Machine-learning estimates, not calculations

Co2FeAl(111) with a Bi(01-12) overlayer was studied in surrogate r2SCAN+rVV10, where its ideal work of separation equals 2.65 J/m².